Machine-learning estimates, not calculations

Formula, Theory, Remark, Separation work [J m-2]
P63/mmc TiSe(10-10) on Pnnm PtO2(010), estimated r2SCAN+rVV10, this method failed a lab check: work of separation, 3.3